Within ML-r²SCAN, cubic Ta₆MgIn (space group Pm3̄) is found to have an E_f of 0.11 eV per atom.
Within ML-r2SCAN+rVV10, rhombohedral La₃Ag₃HfSe₈ (space group R3̄m) is found to have an E_f of -1.45 eV per atom.